Rough figures, taken from calculations and perturbed at random

SiC, +3 state of the interstitial Sb atom, 3C / approximate r2SCAN (remark: r2SCAN's barrier changed by -0.59 eV from the smaller supercell to the larger, so it may not be converged in the cell's size; In r2SCAN a form with the displaced host atom further from the guest, or the host further rearranged, lies up to 0.5 eV below the lowest compact form) / diffusion barrier (in all three dimensions): 3.31 eV
cuprite Cu2O, Na substituting for Cu next to a V_O vacancy / approximate HSE06 / Fermi-level-dependent binding energy at the valence band's top: -0.12 eV
HfO2 (Pca21), nearest-neighbor pair of a H_i interstitial and a N atom occupying an O site / approximate HSE06 / energy of the +4/+2 transition below the conduction band bottom: 5.01 eV
HfZrO4 (Pc), nearest-neighbor pair of substitutional Y on the Zr sublattice and W in place of one Hf atom, an ordered alloy / approximate HSE06 (remark: some electrons of W_Hf–Y_Zr(-5) may be the host's own; some electrons of W_Hf(-4) may be the host's own) / binding energy (attraction positive) for W_Hf(-4) + Y_Zr(-1) → W_Hf–Y_Zr(-5): -0.51 eV
rhombohedral LaAlO3, O vacancy beside substitutional N on the O sublattice / approximate HSE06 (remark: N_O–v_O(+6) may not be converged; N_O–v_O(+5) may not be converged) / energy of the +6/+5 transition above the valence band top: 0.55 eV
zinc-blende ZnSe, Al on Zn's site next to Cl on Se's site / approximate HSE06 / binding energy (positive if they attract) (Al_Zn(+1) + Cl_Se(+1) → Al_Zn–Cl_Se(+2)): -0.41 eV
bixbyite In2O3, Ga_In-Ge_In complex / approximate HSE06 / binding energy (positive if they attract) (Fermi level at the host's own trapped hole's level): -0.29 eV
wurtzite BeO, F on O's site next to Li on Be's site / approximate HSE06 / binding energy of the complex formed via F_O(-1) + Li_Be(-1) → F_O–Li_Be(-2): -0.39 eV
BN, 0 state of the interstitial He atom, hexagonal / approximate r2SCAN / migration barrier (within the (0 0 1) plane): 0.41 eV
alpha-Al2O3, C_O-La_Al pair / approximate HSE06 (remark: the host may rearrange around C_O–La_Al(+2)) / thermodynamic +2/0 level above the valence band: 3.52 eV
alpha-SnO (P4/nmm), nearest-neighbour pair of Ga substituting for Sn and N on the O sublattice / approximate HSE06 / location of ε(0/-2) above the valence band edge: 1.1 eV
ZnTe (F-43m), Te vacancy next to a vacancy on the Zn site / approximate HSE06 (remark: v_Te can rearrange into a lower defect) / binding energy for all-neutral constituents: 3.14 eV
zinc-blende InP (F-43m), single C atom replacing P with Be on the In sublattice as its nearest neighbour / approximate HSE06 (remark: Be_In–C_P(+3) has rearranged away from the named sites) / +3/-1 charge-state transition energy above the VBM: 0.76 eV
BAs, Si_int carrying total charge 0, zinc-blende / approximate r2SCAN / migration barrier (in all three dimensions): 1.93 eV
HfSiO4 (I41/amd), Ta atom at an interstitial site in charge state +2, zircon-type, unpaired electrons: 1 / approximate HSE06 / activation energy for migration (along [0 0 1]): 0.24 eV
cubic Sc2O3 (Ia-3), vacancy of O next to a vacancy of O / approximate HSE06 (remark: at or just beyond a band edge in HSE06) / E(-1/-2) − E_VBM: 5.49 eV
cubic AlAs, Si atom occupying an Al site paired with the As vacancy / approximate HSE06 (remark: Si_Al–v_As(-2) can rearrange into a lower defect; Si_Al–v_As can rearrange into a lower defect; at or just beyond a band edge in HSE06) / transition level above valence band (-1/-2): 2.79 eV
C (Fd-3m), complex of aluminum replacing a carbon atom and a magnesium atom occupying a carbon site / approximate HSE06 / equilibrium binding energy at mid-gap: 3.1 eV
wurtzite AlN, complex of Ca on the Al sublattice and the N monovacancy at nearest-neighbour separation / approximate HSE06 / fixed-charge binding energy (q = 0): 1.56 eV
monoclinic ZrO2, Ti_Zr-O_i complex / approximate HSE06 / charge transition level (+1/0) below the conduction band minimum: 3.98 eV
wurtzite GaN, Mn on Ga's site next to P on N's site / approximate HSE06 / binding energy at E_F = mid-gap: 0.71 eV
B4 ZnO, Cu_Zn-Si_Zn complex / approximate HSE06 / defect-pair binding energy for Cu_Zn(0) + Si_Zn(+2) + e⁻ → Cu_Zn–Si_Zn(+1): 0.91 eV
zinc-blende ZnS, +3 state of Al on interstitial sites / approximate HSE06 (remark: In r2SCAN a form with the displaced host atom further from the guest, or the host further rearranged, lies up to 0.3 eV below the lowest compact form) / migration barrier (in all three dimensions): 2.19 eV
zinc-blende GaAs (F-43m), In on Ga's site next to Si on As's site / approximate HSE06 / binding energy (positive if they attract) (Fermi level at the conduction band's bottom): -0.33 eV